formula; space group; system; functional; remark; result
SrBe2P2; I4/mmm; Fe on Sr's site; an ML model of the study of a defect (r2SCAN+rVV10, against HSE06's band edges); further charges may be stable; defect's formation energy in mid-gap, under the growth that favours it 2.29 eV
Ga2Te4Zn; #82; Au_{Zn}, at the defect's most favorable μ limit; ML-r2SCAN+rVV10 with HSE06 band edges; further charges may be stable; formation energy with Fermi level in mid gap 0.21 eV
Fe2SiTi; #225; As_{Si}, at the defect's most favorable μ limit; ML-r2SCAN with HSE06 band edges; further charges may be stable; formation energy with Fermi level in mid gap 1.44 eV
SnSe2; P21/c; In on Sn's site, in the growth that favours it most; ML-r2SCAN+rVV10 with HSE06 band edges; further charges may be stable; formation energy with Fermi level in mid gap 0.44 eV
LuNbO4; #15; Ti_{Nb}, at the defect's most favorable μ limit; ML-r2SCAN with HSE06 band edges; further charges may be stable; formation energy with Fermi level in mid gap -0.51 eV
ordered Cd0.5Zn0.5Te; #8; Bi_{Te}, at the defect's most favorable μ limit; ML-r2SCAN+rVV10 with HSE06 band edges; further charges may be stable; formation energy with Fermi level in mid gap 0.78 eV
Cu2MgS3SeSi; #8; Sr_{Mg}, at the defect's most favorable μ limit; ML-r2SCAN with HSE06 band edges; further charges may be stable; formation energy with Fermi level in mid gap 1.08 eV
AsB2P; #115; Mg_{i}; an ML model of the study of a defect (r2SCAN, against HSE06's band edges); further charges may be stable; defect's formation energy in mid-gap, under the growth that favours it 4.78 eV